ML estimates for possibly hypothetical materials (not first-principles results):

ML-DFT (r2SCAN) predicts that dysprosium borate [P21/m] has an elastic shear modulus of 59 GPa.